Machine-learning estimates, not calculations

Formula & Method & Remark & Work of separation W$_{sep}$ [J/m2] \\
\hline
tetragonal Cr$_{5}$B$_{3}$(001) covered by tetragonal W$_{2}$B(001) & ML-estimated r²SCAN+rVV10 & - & 7.76 \\
Pbam Bi2Al4O9(100) on Fm-3m Rb2S(110) & ML-estimated r²SCAN+rVV10 & - & 0.9 \\
tetragonal YSi$_{2}$(103) covered by CuAu-I-type MnPt(110) & ML-estimated r²SCAN+rVV10 & - & 3.18 \\
P4/mmm FePt(101) on P63/mmc Ti2AlC(0001) & ML-estimated r²SCAN+rVV10 & - & 4.76 \\
cubic Sc$_{4}$C$_{3}$(100) covered by cubic ZrN(100) & ML-estimated r²SCAN+rVV10 & this method failed a lab check: work of separation & 2.7 \\
Fm-3m Al(111) on Pnma BaBr2(001) & ML-estimated r²SCAN+rVV10 & this method failed a lab check: work of separation & 0.35 \\
cubic Si(100) covered by cubic ZrRh$_{3}$(110) & ML-estimated r²SCAN+rVV10 & this method failed a lab check: work of separation & 4.83 \\
I41md NbP(101) on P-3m1 Ta2C(10-10) & ML-estimated r²SCAN+rVV10 & - & 4.97 \\
monoclinic BiO$_{2}$(100) covered by tetragonal YPO$_{4}$(110) & ML-estimated r²SCAN+rVV10 & - & 0.32 \\
NaCl-type PaN(111) covered by hexagonal Ta$_{5}$N$_{6}$(0001) & ML-estimated r²SCAN+rVV10 & - & 2.44 \\
L12-ordered CuAu$_{3}$(111) covered by CrSi2-type TaGe$_{2}$(0001) & ML-estimated r²SCAN+rVV10 & - & 2.55 \\
orthorhombic SrBi$_{2}$Ta$_{2}$O$_{9}$(100) covered by tetragonal Si$_{3}$Ge(110) [diamond structure (100)] & ML-estimated r²SCAN+rVV10 & - & 3.06 \\
face-centered cubic Pt(110) covered by inverse perovskite Ti$_{3}$AlN(100) & ML-estimated r²SCAN+rVV10 & - & 5.24 \\
orthorhombic ScSi(010) covered by TiSi$_{2}$(001) [Fddd] & ML-estimated r²SCAN+rVV10 & - & 2.55 \\
cation-ordered rock-salt Li$_{3}$NbO$_{4}$(100) covered by tetragonal Rb$_{2}$HgO$_{2}$(001) & ML-estimated r²SCAN+rVV10 & - & 0.48 \\
monoclinic BiO$_{2}$(11$\bar{1}$) covered by monoclinic HgCdO$_{2}$(11$\bar{1}$) & ML-estimated r²SCAN+rVV10 & - & 0.74 \\
full-Heusler Co$_{2}$MnSn(110) covered by tetragonal VNi$_{3}$(001) & ML-estimated r²SCAN+rVV10 & - & 4.57 \\
cubic AgBr(111) covered by hexagonal Co(10$\bar{1}$0) & ML-estimated r²SCAN+rVV10 & this method failed a lab check: work of separation & 1.26 \\
loellingite FeAs$_{2}$(001) covered by TaN(10$\bar{1}$0) [P$\bar{6}$2m] & ML-estimated r²SCAN+rVV10 & this method failed a lab check: work of separation & 3.46 \\
Pnma YCuS2(100) on P-6m2 GaSe(0001) & ML-estimated r²SCAN+rVV10 & - & 0.27 \\
Pnma Co2Si(001) on I-42d SiO2(101) & ML-estimated r²SCAN+rVV10 & this method failed a lab check: work of separation & 2 \\
α-Tl(10$\bar{1}$1) covered by cubic TiW(110) [bcc (110)] & ML-estimated r²SCAN+rVV10 & - & 1.96 \\
TiO$_{2}$(100) [P4$_{2}$/mnm] covered by hexagonal LaGa$_{2}$(10$\bar{1}$2) & ML-estimated r²SCAN+rVV10 & this method failed a lab check: work of separation & 1.35 \\
cubic VH$_{2}$(111) covered by hexagonal TiB$_{2}$(0001) & ML-estimated r²SCAN+rVV10 & - & 4.84 \\